{"formula": "junction between LaGa0.75Sc0.25O3 and strontium hafnate, strained to NdScO3 (001)", "xc": "an ML model of a dielectric-dependent hybrid with spin–orbit coupling", "remark": "this method failed a lab check", "electron barrier from the first layer into the second [eV]": -0.39}
{"formula": "Ca3Hf on amorphous SiO2", "xc": "ML-r²SCAN", "remark": "a learned potential made the glass; this method failed a lab check", "effective work function [eV]": 2.99}
{"formula": "Ca4H5(NH)(NH2)", "sg": "C2/m", "case": "single H ↔ Ca site swap, charge: 0", "xc": "ML-r²SCAN", "energy to exchange two nearby atoms [eV]": 3.58}
{"formula": "silver(001)/niobium monoboride (111) stack", "xc": "ML-r²SCAN+rVV10", "remark": "this method failed a lab check", "work of separation [J/m²]": 2.50}
{"formula": "Sc2InN", "sg": "P63/mmc", "case": "interstitial nitrogen (N_i) diffusion, path: the easiest", "xc": "ML-r²SCAN on a learned potential's paths", "migration barrier [eV]": 1.29}
{"formula": "PdPbGe", "sg": "P213", "xc": "ML-r²SCAN", "formation energy [eV/atom]": -0.15}
{"formula": "alluaudite-like Na3In2(PO4)3", "case": "interstitial hydrogen atom (H_i), growth conditions giving the lowest defect formation energy", "xc": "ML-r²SCAN with HSE06 band edges", "remark": "further charges may be stable", "formation energy with Fermi level in mid gap [eV]": 0.59}
{"formula": "Ga4Al5Sb9", "sg": "C2", "xc": "ML-r²SCAN+rVV10", "bulk modulus [GPa]": 57}
{"formula": "Am3TiSb2IrO6", "sg": "Pm-3m", "xc": "ML-HSE", "estimated band gap [eV]": 0.00}
{"formula": "zinc oxide (0001) covered by dimolybdenum carbide", "xc": "ML-r²SCAN with HSE06 band edges", "remark": "this method failed a lab check", "electron barrier [eV]": -0.17}
{"formula": "junction between InAlAs (In fraction 0.875) and In0.25Al0.1875Ga0.5625As, strained to In0.375Ga0.625As (001)", "xc": "ML-HSE06 with spin–orbit coupling", "remark": "this method failed a lab check", "hole barrier from the first layer into the second [eV]": 0.16}
{"formula": "Rb2GaAlSe3S(100)", "sg": "C2/c", "xc": "ML-r²SCAN", "surface energy [J/m2]": 0.17}